Surrogate-model predictions

* 6H SiC(0001)B on Fddd Ag2SeO4(001): ML-predicted r²SCAN+rVV10 work of separation 2.13 J/m²
* P21/m ZrTe3(10-1) on Fd-3m LaRu2(110): ML-predicted r²SCAN+rVV10 work of separation 2.45 J/m²
* Pm-3m ScAl3(110) on F-43m BAs(110): ML-predicted r²SCAN+rVV10 (remark: this method failed a lab check: work of separation) work of separation 1.99 J/m²
* Cmcm Fe3Al2Si4(001)/P63/mmc Ti2AlC(0001): ML-predicted r²SCAN+rVV10 work of separation 4.34 J/m²
* P-31m Ta2N(0001) on Pbcn W2C(010): ML-predicted r²SCAN+rVV10 work of separation 5.96 J/m²
* Fd-3m YNi2(110)/Pm-3m Sr3SnO(110): ML-predicted r²SCAN+rVV10 work of separation 1.99 J/m²
* Pm-3m MgAu(110) on P3121 BeF2(10-11): ML-predicted r²SCAN+rVV10 (remark: this method failed a lab check: work of separation) work of separation 0.68 J/m²
* Pnma Ru2Si(001)/Pm-3m NdZn(100): ML-predicted r²SCAN+rVV10 work of separation 3.65 J/m²
* P213 ZrOS(110) on R-3m Ba3As2O8(01-12): ML-predicted r²SCAN+rVV10 work of separation 1.34 J/m²
* Pm-3m FeNi3(100)/P63/mmc Re(10-11): ML-predicted r²SCAN+rVV10 work of separation 5.98 J/m²
* interface between Pt(111) and rock salt-type TaN(110): ML-predicted r²SCAN+rVV10 (remark: this method has passed no lab check, and failed one on pairs that react) work of separation 4.7 J/m²
* R-3c LaCuO3(10-14)/P6/mmm HfB2(10-11): ML-predicted r²SCAN+rVV10 work of separation 4.1 J/m²
* P4/nmm BaHfN2(001)/Fm-3m LiF(100): ML-predicted r²SCAN+rVV10 work of separation 0.52 J/m²
* P42/nmc ZrO2(101)/P21/c PrCuS2(001): ML-predicted r²SCAN+rVV10 work of separation 0.98 J/m²
* Fd-3m SrPd2(111) on 4H SiC(11-20): ML-predicted r²SCAN+rVV10 (remark: this method failed a lab check: work of separation) work of separation 2.41 J/m²
* Pm-3m Ni3Si(100)/P63/mmc La(0001): ML-predicted r²SCAN+rVV10 work of separation 3.63 J/m²